orthorhombic YSi$_{3}$N$_{5}$ [P2$_{1}$2$_{1}$2$_{1}$], Zr$_\text{Y}$ / ML-r2SCAN with HSE06 band edges (remark: further charges may be stable) / (0/−) CTL above the VBM 4.21 eV
monoclinic ZnAu$_{2}$F$_{8}$ [P2$_{1}$/c], O$_\text{F}$ / ML-hybrid DFT (HSE06) (remark: further charges may be stable) / (0/−) CTL above the VBM 3.35 eV
orthorhombic Bi$_{2}$SeS$_{2}$ [Immm], N$_\text{S}$ / ML-hybrid DFT (HSE06) (remark: further charges may be stable) / (0/−) CTL above the VBM 0.12 eV
monoclinic Mg$_{2}$P$_{2}$O$_{7}$ [C2/m], C$_\text{O}$ / ML-r2SCAN with HSE06 band edges (remark: further charges may be stable) / (0/−) CTL above the VBM 2.80 eV
cubic TiSiO$_{4}$ [F$\bar{4}$3m], Co$_\text{Ti}$ / ML-r2SCAN with HSE06 band edges (remark: further charges may be stable) / (0/−) CTL above the VBM 2.93 eV
tetragonal Cu$_{2}$WO$_{4}$ [I$\bar{4}$2m], V$_\text{W}$ / ML-r2SCAN+rVV10 with HSE06 band edges (remark: further charges may be stable) / (0/−) CTL above the VBM 0.82 eV
orthorhombic Ag$_{3}$AsS$_{4}$ [Pmn2$_{1}$], Ge$_\text{As}$ / ML-r2SCAN with HSE06 band edges (remark: further charges may be stable) / (0/−) CTL above the VBM 0.19 eV
rhombohedral BaRh$_{2}$O(BO$_{3}$)$_{2}$ [R32], K$_\text{Ba}$ / ML-DD-RSH-CAM (remark: further charges may be stable) / (0/−) CTL above the VBM 1.22 eV
Cd2Si2AsP3 [C2], O on As's site / ML-hybrid DFT (HSE06) (remark: further charges may be stable) / (0/−) CTL above the VBM 1.28 eV
rhombohedral Mg$_{3}$TeO$_{6}$ [R$\bar{3}$], Li$_\text{Mg}$ / ML-hybrid DFT (HSE06) (remark: further charges may be stable) / (0/−) CTL above the VBM 1.06 eV
orthorhombic Sr$_{3}$AlP$_{3}$ [Cmce], P$_\text{i}$ / ML-r2SCAN+rVV10 with HSE06 band edges (remark: further charges may be stable) / (0/−) CTL above the VBM 1.07 eV
SrGa2O4 [P21/c], Cl on O's site / ML-hybrid DFT (HSE06) (remark: further charges may be stable) / (0/−) CTL above the VBM 4.15 eV
orthorhombic Sr$_{2}$CaP$_{2}$ [Ibam], O$_\text{P}$ / ML-r2SCAN+rVV10 with HSE06 band edges (remark: further charges may be stable) / (0/−) CTL above the VBM 1.62 eV
BaZn2(PO4)2 [P21/c], Ag on Zn's site / ML-hybrid DFT (HSE06) (remark: further charges may be stable) / (0/−) CTL above the VBM 2.06 eV
rhombohedral Cu$_{15}$TaNb$_{4}$S$_{20}$ [R3m], W$_\text{Ta}$ / ML-DD-RSH-CAM (remark: further charges may be stable) / (0/−) CTL above the VBM 2.72 eV
monoclinic B$_{2}$PbSe$_{3}$S [C2/c], N$_\text{S}$ / ML-DD-RSH-CAM (remark: further charges may be stable) / (0/−) CTL above the VBM 0.32 eV
orthorhombic Cu$_{2}$ZnSiSe$_{4}$, B$_\text{Si}$ / ML-hybrid DFT (HSE06) (remark: further charges may be stable) / (0/−) CTL above the VBM 0.05 eV
monoclinic Ca$_{5}$MgTe$_{6}$ [C2/m], I$_\text{Te}$ / ML-r2SCAN+rVV10 with HSE06 band edges (remark: further charges may be stable) / (0/−) CTL above the VBM 2.61 eV
Li2PdO2 [Immm], N on O's site / ML-hybrid DFT (HSE06) (remark: further charges may be stable) / (0/−) CTL above the VBM 2.10 eV
orthorhombic BaThS$_{3}$ [Pnma], As$_\text{S}$ / ML-hybrid DFT (HSE06) (remark: further charges may be stable) / (0/−) CTL above the VBM 1.35 eV
tetragonal Cu$_{2}$MgGeSe$_{3}$S [I$\bar{4}$m2], V$_\text{Mg}$ / ML-r2SCAN with HSE06 band edges (remark: further charges may be stable) / (0/−) CTL above the VBM 0.05 eV
Ti2FeNiBi2 [I-42d], Li on Fe's site / ML-r2SCAN with HSE06 band edges (remark: further charges may be stable) / (0/−) CTL above the VBM 0.08 eV
rhombohedral AuAlO$_{3}$ [R$\bar{3}$c], V$_\text{Au}$ / ML-hybrid DFT (HSE06) (remark: further charges may be stable) / (0/−) CTL above the VBM 1.07 eV
tetragonal LaBiOSe$_{2}$ [P4/nmm], N$_\text{O}$ / ML-r2SCAN with HSE06 band edges (remark: further charges may be stable) / (0/−) CTL above the VBM 0.06 eV